Learned estimates of DFT results for real and hypothetical materials (not calculations):

ML-r2SCAN predicts that CdCr2Se4 [#82] has a bulk elastic modulus of 38 GPa.
ML-r2SCAN predicts that Ag2Hf4O3N3 [#44] has a bulk elastic modulus of 172 GPa.
ML-r2SCAN+rVV10 predicts that Ti2In11Pd6 [Pm] has a bulk elastic modulus of 100 GPa.
ML-r2SCAN+U predicts that La3InO6 [#65] has a bulk elastic modulus of 126 GPa.